Surrogate-model predictions for possibly hypothetical materials:

- ordered CdTe$_{0.2}$S$_{0.8}$ (#82), (100)-oriented surface: ML-r²SCAN+rVV10 surface energy 0.57 J/m2
- ordered Rb$_{0.2}$K$_{0.8}$At (#143), (10-12)-oriented surface: ML-r²SCAN+rVV10 surface energy 0.21 J/m2
- SrRe2O6 (P-31m), (0001) surface: ML-r2SCAN surface energy 0.87 J/m2
- scandium tantalum beryllium nitride Sc$_{6}$Ta$_{5}$Be$_{2}$N$_{5}$ (#63), (011)-oriented surface: ML-r2SCAN surface energy 2.10 J/m2